Properties predicted by machine learning for known or invented materials (not first-principles results)

Hf2CoPt3 (space group No. 99)
functional: ML-r2SCAN meta-GGA
formation enthalpy: -0.92 eV/atom

Ta(In) alloy at 750 K
functional: ML-r2SCAN meta-GGA
GB segregation free energy: -0.35 eV

a-Se0.72S0.22Si0.06
functional: ML-r2SCAN+rVV10
remark: a learned potential made the glass
gravimetric density: 3.59 g/cm³

a-S0.45As0.27Ga0.18Se0.1
functional: an ML model of a learned potential
specific mass: 3.56 g/cm³

Ni2TiO4 (space group Pnma), (101) surface
functional: ML-RPBE
H adsorption energy (RPBE): -0.03 eV

(11-1) Zn2Hg4S3O3 surface (space group No. 15), from the bulk band edges
functional: ML-HSE06 hybrid DFT
ionization potential: 6.34 eV

amorphous silicon aluminum calcium oxynitride (Si0.45Al0.36Ca0.19O1.126N0.336)
functional: ML-r2SCAN meta-GGA
remark: a learned potential made the glass
static relative permittivity: 8.3

(001) BaCo2P2 surface (space group No. 47)
functional: ML-r2SCAN meta-GGA
work function Φ: 1.61 eV

FeTi in contact with amorphous Al2O3
functional: ML-r2SCAN meta-GGA
remark: a learned potential made the glass; this method failed a lab check
Φm,eff: 3.67 eV

LaGa2O3 (space group P6/mmm), neutral La vacancy, La-rich
functional: ML-r2SCAN+rVV10
ΔEf: 6.15 eV

(0001) Rb2LiAlH6 surface (space group No. 166)
functional: ML-r2SCAN meta-GGA
surface energy per unit area: 0.27 J/m²

(100) Zr3Mg3O surface (space group No. 38)
functional: ML-r2SCAN meta-GGA
surface energy per unit area: 1.13 J/m²